Output of a DFT surrogate (not first-principles results):

ML-r²SCAN with HSE06's shift run on Ti₃₇.₃Ge₂.₅B₁.₇O₁₁.₇N₄₆.₉ glass (remark: a learned potential made the glass; this method failed a lab check) finished: estimated optical band gap Eg from the Tauc plot = 2.78 eV
ML-r²SCAN with HSE06's shift run on amorphous B86Si10Sr4 oxide (remark: a learned potential made the glass; this method failed a lab check) finished: estimated optical band gap Eg from the Tauc plot = 7.76 eV
ML-r²SCAN with HSE06's shift run on indium-germanium-antimony glass (26 at.% In, 61 at.% Ge and 13 at.% Sb) (remark: a learned potential made the glass; this method failed a lab check) finished: estimated optical band gap Eg from the Tauc plot = 0.27 eV
ML-r²SCAN with HSE06's shift run on Hf₂₂.₅Al₁₀.₅Zr₂.₁O₆₄.₉ glass (remark: a learned potential made the glass; this method failed a lab check) finished: estimated optical band gap Eg from the Tauc plot = 5.53 eV
ML-r²SCAN with HSE06's shift run on Si₂₁.₆Mg₈.₈Ti₄B₂.₂O₆₃.₄ glass (remark: a learned potential made the glass; this method failed a lab check) finished: estimated optical band gap Eg from the Tauc plot = 4.57 eV
ML-r²SCAN with HSE06's shift run on amorphous La62Hf18Pb10Bi10 oxide (remark: a learned potential made the glass; this method failed a lab check) finished: estimated optical band gap Eg from the Tauc plot = 3.56 eV
ML-r²SCAN with HSE06's shift run on zinc-tantalum-germanium glass (43 at.% Zn, 36 at.% Ta and 21 at.% Ge) (remark: a learned potential made the glass; this method failed a lab check) finished: estimated optical band gap Eg from the Tauc plot = 2.49 eV
ML-r²SCAN with HSE06's shift run on indium-germanium-selenium glass (13 at.% In, 28 at.% Ge and 59 at.% Se) (remark: a learned potential made the glass; this method failed a lab check) finished: estimated optical band gap Eg from the Tauc plot = 1.25 eV